Estimates from a network trained on simulations for known or invented materials (not calculations)

ML-DFT (r2SCAN) run on ordered Al0.75In2.25Ir (space group I4/mmm) finished: E_form = -0.30 eV atom⁻¹
ML-r2SCAN and HSE06 run on KErP4O12 (space group P21) finished: static dielectric constant ε0 = 6.50
ML-DFT (r2SCAN) run on PtSe2 (space group Pa-3) finished: room-temperature resistivity = 47 μΩ cm
ML-hybrid DFT (HSE06) run on CsLiTe (space group P4/nmm), Cs self-interstitial (remark: further charges may be stable) finished: E(+/0) - E_VBM = 2.91 eV
an ML model of a dielectric-dependent hybrid + spin-orbit coupling run on β-(In0.125Ga0.875)2O3/β-(Al0.75Ga0.25)2O3 interface, coherently strained to (001)-oriented β-Ga2O3 (remark: this method failed a lab check) finished: conduction band step from β-In0.25Ga1.75O3 to β-Al1.5Ga0.5O3 = 1.42 eV
ML-r2SCAN+rVV10 run on Y4As2Se3 (space group Immm) finished: effective mass of holes = 0.46 mₑ
ML-DFT (r2SCAN) run on TaW4 (12-35) (space group R-3m) finished: workfunction = 4.30 eV
ML-DFT (r2SCAN) run on ZnHg2Te3 (space group Imm2) finished: estimated band gap Eg = 0.16 eV
ML-DFT (r2SCAN) run on MoNiRhCu (space group Pmmm) finished: bulk elastic modulus = 242 GPa
an ML model of a dielectric-dependent hybrid + spin-orbit coupling run on β-Al0.5In0.5GaO3/β-AlGaO3 interface, coherently strained to (−201)-oriented β-Ga2O3 (remark: this method failed a lab check) finished: valence band step from β-AlGaO3 to β-Al0.5In0.5GaO3 = 0.58 eV
ML-DFT (r2SCAN) run on fcc Pd, isolated Ba solute atom finished: solution energy E_sol (elemental solute reference) = 0.56 eV
ML-DD-RSH-CAM with spin-orbit coupling run on Rb2HgS2 (space group I4/mmm) finished: estimated band gap Eg = 4.52 eV